# A fitted model's guesses for known or invented materials (not simulated directly)

MgO3Pb2(100) in Pnma, from the bulk band edges
functional: ML-HSE06 hybrid DFT
valence band maximum below the vacuum level: 5.11 eV

AuNi2S6 in C2/m
functional: ML-r2SCAN+rVV10
formation energy from the elements: -0.21 eV per atom

As2NiZr6 in P-62m
functional: ML-r2SCAN meta-GGA
B_0: 132 GPa

AlB2Cr2 MAB phase
functional: ML-r2SCAN meta-GGA
B_0: 221 GPa

CH2N5Rb in Pnma
functional: ML-r2SCAN, averaged at 300 K, over all directions
⟨m_h*⟩: 13.9 mₑ

Hf(0001) [P63/mmc] on HgCdTe2(100) [P-4m2] [zincblende (110)]
functional: ML-r2SCAN+rVV10 with HSE06 band edges
remark: this method failed a lab check
electron injection barrier: -0.54 eV

Mg3SSe2(132) in Cmc21, from the bulk band edges
functional: ML-HSE06 hybrid DFT
valence band maximum below the vacuum level: 6.98 eV

film of Na2Se(110) [Fm-3m] on Si(110) [Fd-3m]
functional: ML-r2SCAN+rVV10
remark: this method failed a lab check
work per unit area to separate the interface into two free surfaces: 0.95 J m⁻²

Cu3(BO3)2 in I-43m
functional: ML-r2SCAN+rVV10
B_0: 108 GPa

a-Cr–Fe–Si–B (43 at.% Cr, 42 at.% Fe, 4 at.% Si and 11 at.% B)
functional: ML-r2SCAN meta-GGA
remark: a learned potential made the glass
density (d): 6.88 g/cm^3

AlCoO6Te in C2/c, T = 300 K
functional: ML-r2SCAN+U
monoisotopic lattice thermal conductivity: 11.4 W m⁻¹ K⁻¹

a-Ca–Mg–Zn (77 at.% Ca, 12 at.% Mg and 11 at.% Zn)
functional: ML-r2SCAN meta-GGA
remark: a learned potential made the glass
density (d): 2.07 g/cm^3